Provenance: each value below was estimated by a machine-learned model emulating the named method, and none was calculated or measured. Some random noise has been added.

Checked the ML-r2SCAN film-substrate work of separation (including relaxation, with the impurity remaining on the surface where it is more stable) for the Ag(001)/W-ended WC(0001) (tungsten carbide structure) junction incorporating 8.0 F atoms per square nanometre (remark: not checked against measurements) and got 0.6 J/m².
Result for Sb substituting for Si in the first coordination shell of an extra Mn atom between lattice sites in SiGe, ordered as zinc blende (the real alloy is random), ML-HSE06 level, association energy (energy released on pairing, with all species neutral): about -0.28 eV.
Turning to the nearest-neighbour configuration of a single Cr interstitial and Te occupying one N site in GaN, the ML-HSE06 pair dissociation energy (energy needed to split the neutral pair into isolated neutral defects) amounts to 0.3 eV.
The ML-HSE06 prediction for the pair dissociation energy (energy needed to split the neutral pair into isolated neutral defects) of the nearest-neighbour configuration of substitutional In and W occupying one Ge site in germanium is 0.07 eV.
At the ML-r2SCAN level, the segregation energy for Al occupying one Si site at an interface site in the amorphous Ca0.8Ge0.2O1.2/SiGe(001) stack (remark: an idealized interface; a learned potential made the glass) is -0.72 eV.
ML-r2SCAN relaxed work of adhesion for a layer of In(101) on a substrate of baddeleyite-type ZrO2(111) with C at an areal density of 3.4 nm^-2 sandwiched between them (remark: not checked against measurements): about 0.34 J/m².
Going by ML-r2SCAN, the solute segregation energy (energy with the dopant at its preferred interface site less that with it in the semiconductor) for the Hf5Ge3/Si(001) heterointerface hosting Zn at an interstitial site (remark: an idealized interface) should be about -2.3 eV.
Here the relaxed film-substrate work of separation for the interface between Ta(110) and AlF3(10-10) (rhombohedral trifluoride structure) containing B impurities at 3.3e14 cm⁻² (remark: this method failed a lab check: a work of adhesion's change between two substrates) is given by ML-r2SCAN+rVV10 as about 1.2 J/m2.
According to ML-r2SCAN+rVV10, the relaxed work of separation (impurity left on the energetically preferred surface) for the Cu(001)-on-W5Si3(101) (W5Si3 structure) interface carrying 1.9e14 atoms/cm² of S (remark: this method has passed no lab check, and failed one on pairs that react) equals 2.5 J/m².
With exchange and correlation described by ML-r2SCAN, the segregation energy per atom (most stable interface position minus a position inside the semiconductor) for the Se_Si substitutional defect placed at the YGe (CrB type)-on-SiGe(001) interface (remark: an idealized interface) is about -2.8 eV.
